Estimated by a model fitted to DFT

formula & symmetry & case & method & remark & result \\
\hline
rhombohedral LaAlO3 & R-3c & Fe on La's site next to Nb on Al's site & ML-HSE & - & association energy (energy cost of separating the pair) for Fe_La^{-1} + Nb_Al^{+1} -> (Fe_La–Nb_Al)^{0} 0.7 eV \\
zinc-blende ZnS & F-43m & vacancy of Zn next to interstitial Mn & estimated HSE & shallow levels aren't counted & acceptor ionization energy (0/-1) 2.13 eV \\
wurtzite GaN & P63mc & Cd on Ga's site next to Si on N's site & ML-estimated HSE & shallow levels aren't counted & acceptor ionization energy (0/-1) 1.65 eV \\
germanium & - & Sn_Ge–Co_i pair & ML-predicted HSE & - & association energy (energy cost of separating the pair) for Sn_Ge^{0} + Co_i^{+1} -> (Sn_Ge–Co_i)^{+1} -0.02 eV \\